Estimates, from a fitted model

For each compound: ML-estimated point of fusion [kelvin]; ML-estimated heat conductivity [W/(m K)]; ML-estimated volume per atom [Å³]; ML-estimated modulus of rigidity [GPa]
Er(AlS2)3: 1500 1.53 20.8 29.9
Rb3Sn2HSe3: 750 0.65 32.9 8.9
TlSnI3: 580 0.300 40.0 8.0
Pr3P2: 2000 8.8 26.5 33.0
RbSi3: 1000 3.90 25.9 19.4
FeGe3: 980 6.9 15.57 63
Rb2Hg0.97Sr0.03C4B4: 1700 13.0 14.25 57
KMn3PbI9: 790 0.471 38.0 7.3
Bi4Fe3: 940 4.00 21.9 24.6
Cd2BiPO6: 1300 1.49 13.51 35.5
orthorhombic CaDy2O4 (Pbcn): 2300 2.26 14.09 66
Na3Al: 500 26.9 30.9 5.7
Cs2F6Sn: 920 1.68 19.76 9.5
Tl2Sn(InSe3)2: 870 0.454 29.6 12.3
Ca2TeF2: 1600 3.11 20.7 30.9
Sr2Cu: 800 27.3 38.3 7.8
Ca2CdF6: 1500 3.07 13.18 38.9
Cd0.2Hg0.8Cl2: 570 0.489 27.2 6.9
Br3N: 250 1.33 29.6 5.0
BeTl2Cl4: 550 0.462 27.9 6.3
Cs2K6Al2IrF18: 980 1.14 16.56 16.8
La2Co: 840 2.15 28.2 11.1
Lu2GaCo4Ag: 1400 13.6 15.46 48.1
Zn2Sb: 670 19.8 22.0 17.3